1. CoCr2O4 [Fd-3m], (100) surface: an ML model of the study of adsorption in HSE06+D4 (starting from r²SCAN's structures) adsorption energy of NH3 by HSE06+D4 -1.53 eV